Estimated by a model fitted to DFT

When LaS(100) on VTc(110) is calculated with estimated r2SCAN+rVV10, the work of interfacial separation is 2.14 J/m².
When Tc(10-11) on PtSi(011) is calculated with estimated r2SCAN+rVV10, the work of interfacial separation is 3.91 J/m².
When P4/nmm CaHI(001) on I4/mcm KInTe2(211) is calculated with estimated r2SCAN+rVV10, the work of interfacial separation is 0.19 J/m².
When P63/mmc Mo2GaC(0001) on P63/mmc K3Bi(10-10) is calculated with estimated r2SCAN+rVV10 (remark: this method failed a lab check: work of separation), the work of interfacial separation is 1.28 J/m².
We ran estimated r2SCAN+rVV10 on Sr<sub>2</sub>B<sub>2</sub>O<sub>5</sub>(001) on Sb<sub>2</sub>Se<sub>3</sub>(101) and found that its work of interfacial separation is 0.36 J/m².
When Si<sub>2</sub>CN<sub>4</sub>(100) on RbBr(100) is calculated with estimated r2SCAN+rVV10, the work of interfacial separation is 0.46 J/m².
When HoTl(111) on WSi<sub>2</sub>(110) is calculated with estimated r2SCAN+rVV10, the work of interfacial separation is 2.69 J/m².
We ran estimated r2SCAN+rVV10 on Pm-3m SmRh(100) on F-43m ZnS(100) (remark: this method failed a lab check: work of separation) and found that its work of interfacial separation is 2.4 J/m².
We ran estimated r2SCAN+rVV10 on Ag<sub>2</sub>O(100) on SrY<sub>2</sub>O<sub>4</sub>(001) and found that its work of interfacial separation is 1.42 J/m².
When Y<sub>2</sub>BiO<sub>2</sub>(103) on SrP(10-10) is calculated with estimated r2SCAN+rVV10 (remark: this method failed a lab check: work of separation), the work of interfacial separation is 1.05 J/m².
When TiB<sub>2</sub>(10-12) on Cu<sub>2</sub>ZnSiS<sub>4</sub>(010) is calculated with estimated r2SCAN+rVV10 (remark: this method failed a lab check: work of separation), the work of interfacial separation is 2.09 J/m².
When P6/mmm YGa2(10-11) on I-42d CdSiAs2(110) is calculated with estimated r2SCAN+rVV10 (remark: this method failed a lab check: work of separation), the work of interfacial separation is 1.42 J/m².
We ran estimated r2SCAN+rVV10 on WC(10-11) on LaRh(001) and found that its work of interfacial separation is 3.1 J/m².
We ran estimated r2SCAN+rVV10 on AuZn(100) on Pd<sub>13</sub>Te<sub>3</sub>(111) and found that its work of interfacial separation is 3.48 J/m².
We ran estimated r2SCAN+rVV10 on Hf<sub>3</sub>Ge<sub>2</sub>(110) on HoHg(110) and found that its work of interfacial separation is 2.91 J/m².
We ran estimated r2SCAN+rVV10 on Pnma CoB(001) on P-3m1 MgAl2C2(0001) (remark: this method failed a lab check: work of separation) and found that its work of interfacial separation is 2.84 J/m².
We ran estimated r2SCAN+rVV10 on Fd-3m LiZn(100) on I4/mmm Gd2BiO2(001) and found that its work of interfacial separation is 1.79 J/m².
We ran estimated r2SCAN+rVV10 on CuAl<sub>2</sub>(101) on Ag<sub>2</sub>O(100) (remark: this method failed a lab check: work of separation) and found that its work of interfacial separation is 3.33 J/m².
When Ta<sub>2</sub>Se<sub>3</sub>(10-1) on Ag<sub>2</sub>O(100) is calculated with estimated r2SCAN+rVV10 (remark: this method failed a lab check: work of separation), the work of interfacial separation is 1.15 J/m².
When TaNi<sub>3</sub>(001) on PtTe<sub>2</sub>(0001) is calculated with estimated r2SCAN+rVV10, the work of interfacial separation is 1.93 J/m².
We ran estimated r2SCAN+rVV10 on Nb<sub>3</sub>B<sub>2</sub>(110) on Nb<sub>3</sub>Ge(110) and found that its work of interfacial separation is 5.44 J/m².
When BaAg<sub>5</sub>(10-10) on MgGeAs<sub>2</sub>(001) is calculated with estimated r2SCAN+rVV10 (remark: this method failed a lab check: work of separation), the work of interfacial separation is 1.62 J/m².
When TiTe<sub>2</sub>(0001) on VTc(110) is calculated with estimated r2SCAN+rVV10, the work of interfacial separation is 1.76 J/m².
When tetragonal YSi<sub>2</sub>(001) on PrOI(001) is calculated with estimated r2SCAN+rVV10 (remark: this method failed a lab check: work of separation), the work of interfacial separation is 0.31 J/m².